Crystal  Theory  Remark  φBn [eV]
BeTe(110) with a V5Si3 overlayer  ML-r²SCAN with HSE06 band edges  this method failed a lab check  1.59
AlGaN2(0001) with a Ti2N overlayer  ML-r²SCAN with HSE06 band edges  this method failed a lab check  1.16
Ge(111) with a Mg2Y overlayer  ML-r²SCAN with HSE06 band edges  this method failed a lab check  0.41
Ge(100) with a TiB overlayer  ML-r²SCAN with HSE06 band edges  this method failed a lab check  0.51
NbH2 on SiGe(110)  ML-r²SCAN with HSE06 band edges  this method failed a lab check  0.58
TiGe2 on AlN(000-1)  ML-r²SCAN with HSE06 band edges  this method failed a lab check  2.39
Fe5Si3 on GaN(0001)  ML-r²SCAN with HSE06 band edges  this method failed a lab check  0.89
InGaAs2(110) with a Ti2Pd overlayer  ML-r²SCAN with HSE06 band edges  this method failed a lab check  -0.18